Output of a DFT surrogate for materials that may not exist (not first-principles results):

AuAl$_{2}$/Si(111) Schottky contact
functional: ML-r2SCAN meta-GGA
interface energy: 0.9 J/m²

Fe$_{5}$Si$_{3}$/3C-SiC(110) Schottky contact
functional: ML-r2SCAN meta-GGA
interface energy: 2.8 J/m²